# Properties predicted by machine learning for known or invented materials

| formula | symmetry | functional | predicted band gap Eg [eV] |
|---|---|---|---|
| Hf2SnTeP4 | Cm | ML-HSE06 | 0.00 |
| Sr4Mg3In2Ag3 | P4mm | ML-HSE06 | 0.00 |
| ZnH21C18N2O13 | C2/c | ML-HSE06+D3 | 3.56 |
| Cd8Se7S | F-43m | ML-HSE06 | 1.54 |
| CaCe2Se4 | I-42d | ML-DD-r2SCANH with spin-orbit coupling | 2.43 |
| RbK2LuV2O8 | P-3m1 | an ML model of an optimally tuned hybrid with spin-orbit coupling | 6.27 |
| Mg2TiCl6 | P1 | ML-HSE06 | 2.89 |
| HgV2(P2O7)2 | P-1 | ML-HSE06 | 2.74 |
| Ag2CdGeTe2Se2 | C2 | ML-HSE06+D3 | 0.88 |
| Be2SnGeP4 | I-42m | ML-HSE06 | 1.30 |
| CaPa2Se6 | P-31m | ML-HSE06 | 2.30 |
| Tl5Zn4I8F5 | P-1 | ML-HSE06 | 3.62 |
| C25H24BaN8O3V | P1 | ML-HSE06 | 3.45 |
| Li3MgLuSnN4 | P2_1/m | ML-HSE06 | 2.87 |
| SbCuBr6 | R-3 | ML-HSE06 | 0.64 |
| Nb6Te4Mo5Pd3 | I-4m2 | ML-HSE06 | 0.00 |
| Cu2Ge3S | I-4m2 | ML-HSE06 | 0.00 |
| Mn2AlGe2 | Cm | ML-HSE06 | 0.00 |
| BiIn2Se4 | P4/nnc | ML-HSE06 | 2.34 |
| Be3Tl6Sn3Te4Se8 | P-1 | ML-HSE06 | 1.31 |
| Sr5BC3S2N3Cl4 | P-1 | ML-HSE06 | 4.83 |
| LaNbP8O24 | C2/c | ML-G0W0 with spin-orbit coupling | 5.95 |
| Ag2BiI2F3 | I4_1 | ML-HSE06 | 3.11 |
| AgCdGaSe3 | Cm | ML-HSE06 | 0.82 |
| CaCu2F8 | I422 | ML-HSE06 | 3.83 |
| BaCaS2 | P4/n | ML-HSE06 | 3.26 |
| K4HgW3O12 | C2/c | ML-HSE06 | 4.73 |
| Ni9O8 | P422 | ML-HSE06 | 2.20 |
| FeY4S8 | C2/m | ML-HSE06 | 0.87 |
| Rb3Ca2PbF9 | P-3m1 | ML-HSE06 | 6.38 |
| Nb3InBi2B2O14 | R-3m | ML-HSE06 | 2.62 |
| P3Ru3Se4S2O3 | Pmmn | ML-HSE06 | 0.22 |